Estimates, from a fitted model

Similarly, the ML-estimated polycrystalline Young's modulus of F (fluorine) is 7.4 GPa.
-- ML-estimated Young's modulus of LiBaPO4 is 83 GPa
Co0.1Fe0.9Si has an ML-estimated Young's modulus of approximately 258 gigapascals.